Estimates, from a fitted model

# ML-estimated fundamental band gap [electron volts]; ML-estimated average atomic volume [Å³ per atom]; ML-estimated formation enthalpy [eV/atom]
TeH6C2Cl2, 3.33 14.38 -0.20
PrP2BO8, 7.69 11.93 -3.02
AlGaO6Te, 4.36 9.99 -2.13
KSrAsPdSe6, 1.40 26.9 -0.77
CuNi(GeN)4, 1.42 14.13 0.00
Ga1.96Cu0.04S2.95, 2.79 21.4 -1.02
KTa3(OsO6)2, 1.43 13.12 -2.31
Cs3EuF6, 4.79 23.9 -3.41
VAgAs2S6, 1.17 20.9 -0.37
Mn0.18Sb0.82O2 (P4_2/mnm, #136), 2.54 12.22 -1.65
Pr3WO6Cl2.6I0.4, 3.30 16.16 -3.04
Y0.15Al0.85N, 4.75 11.27 -1.64
FeSbCl6 (P21/c), 2.09 26.5 -0.96
Mg0.1Zn0.9GeN2, 3.17 11.59 -0.44
Na2CdSnSe3S, 2.13 27.6 -0.86
SrHfGa2S6, 2.64 22.7 -1.49
KGaTe2, 1.65 32.2 -0.82
Cs2EuGeSe4 (Ama2, #40), 2.05 34.6 -1.38
AsRbSe6, 1.79 29.5 -0.36
Cd0.86Zn0.14Te (F-43m, #216), 1.61 32.6 -0.51
Cu2GeSb2Se6, 1.07 24.4 -0.28
Rb2SrSe2, 3.24 37.7 -1.68
Te2Se0.2Bi2S0.8, 0.29 31.3 -0.22
CdGeH2I4, 2.74 29.8 -0.36
Cu2GeTe0.2S2.8, 1.49 19.08 -0.37
Cd3Hg2O4Se (I-4m2, #119), 1.33 17.28 -0.88
BaCu2Ge0.35Sn0.65Se4, 1.60 25.8 -0.84
CuGa0.9Sn0.1S2, 2.23 19.04 -0.71
Ce2Ag5AsSe7, 1.19 24.1 -0.83
MgAg2GeS4, 2.73 22.1 -0.66
SrLa1.25Sm0.75Se4 (I-43d), 2.08 27.2 -2.24
Ge0.7Si0.3O2, 5.87 12.87 -2.31